ML estimates for real and hypothetical materials (not first-principles results):

ML-r²SCAN+rVV10 run on C₂H₅ClZn (Pbca) finished: bulk elastic modulus = 13 GPa